Rough figures, taken from calculations and perturbed at random

| formula | case | functional | remark | binding energy (positive if they attract) (v_O(0) + H_i(+1) → v_O–H_i(+1)) [eV] |
|---|---|---|---|---|
| monoclinic HfO2 | oxygen vacancy paired with interstitial hydrogen | approximate HSE06 | the atom fills the vacancy | 2.96 |